Estimates, from a fitted model

# ML-estimated band gap [electron-volts]; ML-estimated melting temperature T_m [K]; ML-estimated atomic volume [Å³]; ML-estimated indentation hardness [GPa]
Eu<sub>2</sub>ZnGe<sub>2</sub>Se<sub>6</sub>O: 2.0 1198 25.3 2.4
Li0.92K0.08Br: 7.3 788 22.3 0.25
Sr<sub>6</sub>Si<sub>3</sub>Pt<sub>2</sub>O<sub>9</sub>F<sub>14</sub>: 3.3 1341 13.65 4.4
Li<sub>0.15</sub>Na<sub>0.85</sub>ZnSb: 0.66 926 24.2 1.8
Cu1.89Li0.11HgSnS4: 0.9 1103 21.1 2.1
EuAl2Te4: 1.9 1288 32.6 1.7
Ba1.99Eu0.01O2Se: 2.0 1389 23.8 3.1
Sr<sub>2</sub>GeSe<sub>1.85</sub>O<sub>0.15</sub>S<sub>2</sub> (Ama2, orthorhombic): 2.8 1334 26.4 2.5
KSr<sub>2</sub>B<sub>3</sub>S<sub>7</sub>: 3.3 1027 22.7 2.5
K2Ga2GeS6: 3.2 1028 25.2 2.2
Mo<sub>0.3</sub>Te<sub>0.7</sub>Se<sub>2</sub>: 1.1 736 26.9 1.0
LiH<sub>2</sub>(IO<sub>3</sub>)<sub>3</sub> (P1, triclinic): 4.1 579 12.99 2.4
Cu<sub>1.9364</sub>Ag<sub>0.1236</sub>Zn<sub>1.02</sub>Sn<sub>0.57</sub>Ti<sub>0.41</sub>Se<sub>4</sub>: 1.1 1102 22.5 2.4
S<sub>0.92</sub>Se<sub>0.08</sub> (Fddd, orthorhombic): 2.4 378 25.9 0.61
Cd0.5S0.5Se0.3Zn0.7: 1.7 1209 21.9 1.7
ReO4: 3.8 423 15.72 2.5